Estimates from a network trained on simulations (not simulated directly)

Calculations on Nd2La4C3O15 [Cmcm] with ML-r2SCAN (remark: 4f levels left out) yield an estimated bandgap energy of 4.52 eV.
Calculations on amorphous 50Al2O3·28P2O5·22Lu2O3 with ML-r2SCAN+rVV10 (remark: a learned potential made the glass) yield a per-atom formation energy of -3.14 eV per atom.